Estimated by a model fitted to DFT

Calculations on monoclinic LaTaO4 (100) on a tetragonal Si3Ge (112) [diamond structure (110)] substrate with estimated r2SCAN+rVV10 yield a work of separation of 1.2 J/m².

With estimated r2SCAN+rVV10, we obtain for Fm-3m Co2MnGa(110) on P63/mmc InGaO3(11-20) (remark: this method failed a lab check: work of separation) a work of separation of 2.1 J/m².

Calculations on cubic PbTe (100) on a tetragonal CaO2 (001) substrate with estimated r2SCAN+rVV10 yield a work of separation of 0.4 J/m².

Calculations on fcc Cu (100) on a tetragonal TaO2 (101) substrate with estimated r2SCAN+rVV10 yield a work of separation of 2 J/m².

With estimated r2SCAN+rVV10, we obtain for tetragonal TaP (103) on a tetragonal BaAu2O4 (112) substrate (remark: this method failed a lab check: work of separation) a work of separation of 2.9 J/m².

With estimated r2SCAN+rVV10, we obtain for cubic Fe (110) on a rhombohedral KYS2 (10-14) substrate (remark: this method failed a lab check: work of separation) a work of separation of 1.1 J/m².

Calculations on cubic FeRh (110) on a cubic LaS (100) substrate with estimated r2SCAN+rVV10 yield a work of separation of 1.8 J/m².

With estimated r2SCAN+rVV10, we obtain for zinc-blende BN (100) on an antifluorite Be2C (111) substrate a work of separation of 3.3 J/m².

With estimated r2SCAN+rVV10, we obtain for tetragonal Ir3Si (101) on a body-centered cubic Mo (100) substrate a work of separation of 5.2 J/m².

Calculations on tetragonal Ir3Si (101) on a tetragonal CuInSe2 (101) substrate with estimated r2SCAN+rVV10 (remark: this method failed a lab check: work of separation) yield a work of separation of 1.8 J/m².

Calculations on cubic SnF3 (110) on a SiC (110) [F-43m] substrate with estimated r2SCAN+rVV10 yield a work of separation of 2.8 J/m².

Calculations on NaCl-type InTe (111) on a triclinic HfZrO4 (001) [baddeleyite (001)] substrate with estimated r2SCAN+rVV10 (remark: this method failed a lab check: work of separation) yield a work of separation of 0.6 J/m².

Calculations on tetragonal Ta2Se (001) on a cubic SrHg (110) substrate with estimated r2SCAN+rVV10 yield a work of separation of 1 J/m².

With estimated r2SCAN+rVV10, we obtain for cubic SrTl (111) on a L12 ScRh3 (110) substrate a work of separation of 2.7 J/m².

Calculations on an In (101) coating on Sn-terminated Ti2SnC (0001) with estimated r2SCAN+rVV10 (remark: this method has passed no lab check, and failed one on pairs that react) yield a work of separation of 1.4 J/m².

With estimated r2SCAN+rVV10, we obtain for hexagonal LiPd (10-10) on a trigonal SrMg2Sb2 (0001) substrate (remark: this method failed a lab check: work of separation) a work of separation of 1.9 J/m².

With estimated r2SCAN+rVV10, we obtain for La(111) on ZrC(110) (rock salt structure) (remark: this method has passed no lab check, and failed one on pairs that react) a work of separation of 3.4 J/m².

Calculations on H-phase Ti2AlN (0001) on an orthorhombic SrCO3 (101) substrate with estimated r2SCAN+rVV10 (remark: this method failed a lab check: work of separation) yield a work of separation of 1.1 J/m².

With estimated r2SCAN+rVV10, we obtain for cubic TiC (100) on a hexagonal ScB2 (0001) substrate a work of separation of 4.2 J/m².

Calculations on tetragonal Y2BiO2 (103) on a tetragonal AlGaAs2 (100) [zincblende (110)] substrate with estimated r2SCAN+rVV10 (remark: this method failed a lab check: work of separation) yield a work of separation of 0.9 J/m².

Calculations on C2221 BaNb2O6(001) on Fd-3m ZnGa2O4(100) with estimated r2SCAN+rVV10 yield a work of separation of 1.8 J/m².

Calculations on cubic CoGa (110) on a rhombohedral KLaTe2 (10-14) substrate with estimated r2SCAN+rVV10 (remark: this method failed a lab check: work of separation) yield a work of separation of 0.8 J/m².

Calculations on R3c BiFeO3(11-20) on Pm-3m KZnF3(110) with estimated r2SCAN+rVV10 yield a work of separation of 1.7 J/m².

Calculations on orthorhombic Ru5Si3 (110) on a cubic Co2MnSi (110) substrate with estimated r2SCAN+rVV10 yield a work of separation of 4.4 J/m².